A fitted model's guesses for known or invented materials.

formula  space group  case  theory  remark  result
ordered Hf₁.₅Zr₁.₅Os  No. 123  -  ML-DFT-r2SCAN  -  shear modulus 68 GPa
BaAl₂Ge₂O₈  No. 15  Ga-on-Ge substitution, in the growth that favours it most  ML-r2SCAN with HSE06 band edges  further charges may be stable  formation energy with Fermi level in mid gap 1.00 eV
junction between β-Ga₁.₅In₀.₅O₃ and β-In₀.₅Al₀.₅GaO₃, pseudomorphic on β-In₀.₂₅Ga₁.₇₅O₃(2̄01)  -  -  an ML model of a dielectric-dependent hybrid with spin–orbit coupling  this method failed a lab check  electron barrier from the first layer into the second 0.27 eV
Ag₂Bi₂O₂SeS(1 1 2)  No. 99  -  ML-DFT-r2SCAN  -  surface energy 0.53 J/m2
yttrium cyanamide  No. 12  Zr-on-Y substitution  ML-DFT-HSE06  further charges may be stable  transition level above valence band (+1/0) 2.82 eV
Tl2In5Ga5Pd3  Pnma  neutral In vacancy, In-rich  ML-DFT-r2SCAN  -  defect formation energy 0.53 eV
BaCa₄Cl₂O₁₂  No. 166  -  ML-DFT-r2SCAN  -  electronic permittivity 3.06
amorphous As64Al36 oxynitride with 23% N  -  -  ML-DFT-r2SCAN  a learned potential made the glass  static dielectric constant 9.8
NaTmS₂(0001) on top of InGaO₃(0001)  -  -  ML-r2SCAN+rVV10 with HSE06 band edges  4f levels left out  valence offset (film less substrate) 3.39 eV
junction between Mg₀.₅₆₂₅Hg₀.₄₃₇₅S and Zn₀.₃₁₂₅Mg₀.₆₈₇₅S₀.₅Se₀.₅, pseudomorphic on Ge(110)  -  -  ML-HSE06 with spin–orbit coupling  this method failed a lab check  hole barrier from the first layer into the second 0.20 eV
SrFe8Sc4V2O24  P-3m1  -  ML-r2SCAN+U  -  bulk modulus 159 GPa
WRh₃/CdSe(0001) interface  -  -  ML-DFT-r2SCAN  -  interface energy 1.15 J/m²